Estimated by a model fitted to DFT

cubic pyrochlore Ca2Ta2O7(110) with a cubic InP(110) overlayer
functional: ML-estimated r2SCAN+rVV10
work of separation: 0.4 J/m²

F-43m YNiBi(110) on F-43m CdSe(110)
functional: ML-estimated r2SCAN+rVV10
work of separation: 1.6 J/m²

δ-TaNi3(010) with an orthorhombic BaPd(010) overlayer
functional: ML-estimated r2SCAN+rVV10
work of separation: 2.4 J/m²

B1 NdTe(100) with a hexagonal TaB2(10-12) overlayer
functional: ML-estimated r2SCAN+rVV10
work of separation: 2.2 J/m²

tetragonal Hf5Te4(110) with a fcc Cu(100) overlayer
functional: ML-estimated r2SCAN+rVV10
work of separation: 1.8 J/m²

cubic LiBr(100) with a cubic NiAl(110) overlayer
functional: ML-estimated r2SCAN+rVV10
remark: this method failed a lab check: work of separation
work of separation: 0.3 J/m²

foordite SnNb2O6(100) with a MgCu2-type HfMo2(110) overlayer
functional: ML-estimated r2SCAN+rVV10
remark: this method failed a lab check: work of separation
work of separation: 2 J/m²

R-3m RbNdSe2(0001) on P-3m1 CaMg2As2(0001)
functional: ML-estimated r2SCAN+rVV10
work of separation: 0.3 J/m²

tetragonal TiAl3(001) with a cubic FeCo(110) overlayer
functional: ML-estimated r2SCAN+rVV10
work of separation: 4.3 J/m²

monoclinic Ga2O3(100) with a rhombohedral Ni3Se2(01-12) overlayer
functional: ML-estimated r2SCAN+rVV10
remark: this method failed a lab check: work of separation
work of separation: 0.3 J/m²

hexagonal close-packed Os(10-11) with a hexagonal Re(10-10) overlayer
functional: ML-estimated r2SCAN+rVV10
work of separation: 6.2 J/m²

rhombohedral RbTmS2(0001) with a hexagonal Cd(0001) overlayer
functional: ML-estimated r2SCAN+rVV10
remark: this method failed a lab check: work of separation
work of separation: 0.3 J/m²